Estimates for ideal, clean interfaces

compound; theory; remark; work of separation [J/m²]
hexagonal Tm(10-10) on top of cubic PrHg(100); ML-r2SCAN+rVV10; -; 2.17
hexagonal C(0001) on top of cubic GaSb(111)A; ML-r2SCAN+rVV10; this method failed a lab check: work of separation; 0.27
cubic CoAl(110) on top of cubic BaSnO3(100); ML-r2SCAN+rVV10; this method failed a lab check: work of separation; 2.26
cubic CdS(110) on top of cubic BeS(110); ML-r2SCAN+rVV10; -; 0.4
cubic MgAl2O4(100) on top of monoclinic Al2O3(100); ML-r2SCAN+rVV10; -; 1.35
orthorhombic Cr3C2(001) on top of orthorhombic RuSb2(010); ML-r2SCAN+rVV10; this method failed a lab check: work of separation; 2.45
cubic K3AuO(110) on top of tetragonal Cu2ZnGeS4(001); ML-r2SCAN+rVV10; -; 0.83
hexagonal NiSb(10-10) on top of trigonal SiTe2(0001); ML-r2SCAN+rVV10; -; 0.45
hexagonal Nb2AlC(0001) on top of orthorhombic IrGe(011); ML-r2SCAN+rVV10; -; 4.42
tetragonal NbAs(001) on top of trigonal SrMg2Sb2(0001); ML-r2SCAN+rVV10; this method failed a lab check: work of separation; 2.04
P6/mmm CoSn(10-10) on I4/mcm TlInSe2(110); ML-r2SCAN+rVV10; this method failed a lab check: work of separation; 1.4
monoclinic ScTaO4(110) on top of cubic ZnTe(110); ML-r2SCAN+rVV10; -; 0.41